## Rh2Sn on a c-BN (001) substrate
ML-r2SCAN with HSE06 band edges results
remark: this method failed a lab check
n-SBH: 3.68 eV

## ML Bi2Se3/Cu (110) interface
ML-r2SCAN+rVV10 with HSE06 band edges results
remark: this method failed a lab check
n-SBH: -0.81 eV

## rhombohedral CuCrO2 (1-102)/tetragonal ZnSnAs2 (110) heterojunction, coincidence cell 2
ML-r2SCAN+rVV10 with HSE06 band edges results
band offset VBM(CuCrO2) − VBM(ZnSnAs2): -0.91 eV

## amorphous SiO2/HfO2 with a mixed-oxide dipole layer (50% Bi, 50% Mo)
ML-r²SCAN results
remark: a learned potential made the glass; this method failed a lab check; the HfO2 is largely crystalline
ΔV_T: -0.491 V